Surrogate-model predictions

InGaZnO4 (space group P2/m), Ti on Zn's site next to a vacancy of Ga, an ordered alloy
functional: surrogate HSE06
binding energy (neutral pair from neutral constituents, positive if bound): 4.57 eV

β-trisilicon tetranitride, complex of vanadium in an interstitial position and a Sn substitutional on Si
functional: ML-predicted HSE06
remark: shallow levels aren't counted
(-/0) charge transition level above the VBM: 3.85 eV

alpha-quartz germanium(IV) oxide (space group No. 152), N–Cl complex (N_i–Cl_O)
functional: ML-estimated HSE06
binding energy (Fermi energy at the conduction band edge, positive if bound): 2.16 eV

HfO2 (space group Pca21), Nb on Hf's site next to Ta on Hf's site
functional: estimated HSE06
binding energy (Fermi energy at mid-gap, positive if bound): 0.04 eV

wurtzite aluminium nitride, Mn–P complex (Mn_i–P_N)
functional: estimated HSE06
remark: shallow levels aren't counted
(0/+) charge transition level below the CBM: 2.13 eV

hexagonal lanthanum sesquioxide, W–Al complex (W_La–Al_La)
functional: estimated HSE06
binding energy ((Al_La–W_La)[0] from Al_La[0] + W_La[0], positive if bound): 0.29 eV

hafnium zirconate (HfZrO4) (space group No. 7), vacancy–O complex (Vac_Zr–O_Hf), long-range-ordered alloy
functional: ML-predicted HSE06
remark: shallow levels aren't counted
(5-/4-) charge transition level above the VBM: 3.78 eV

ZnO (space group P63mc), Nb migration by the vacancy mechanism, wurtzite, on Zn's site, paired with a vacancy of Zn, charge -1
functional: ML-predicted r²SCAN
migration barrier: 1.53 eV

α-aluminum(III) oxide, Mo–Ga complex (Mo_Al–Ga_Al)
functional: ML-estimated HSE06
binding energy ((Ga_Al–Mo_Al)[3+] from Ga_Al[0] + Mo_Al[3+], positive if bound): -0.01 eV

diamond (carbon), N–vacancy complex (N_i–Vac_C)
functional: surrogate HSE06
binding energy ((Vac_C–N_i)[2-] from Vac_C[-] + N_i[-], positive if bound): 4.83 eV

bixbyite yttrium sesquioxide, Li–In complex (Li_i–In_Y)
functional: ML-HSE06
binding energy ((In_Y–Li_i)[-] from In_Y[2-] + Li_i[+], positive if bound): 1.04 eV

rutile SnO2 (space group P42/mnm), B on Sn's site next to Sb on Sn's site
functional: ML-estimated HSE06
binding energy ((B_Sn–Sb_Sn)[+] from B_Sn[0] + Sb_Sn[+], positive if bound): 0.24 eV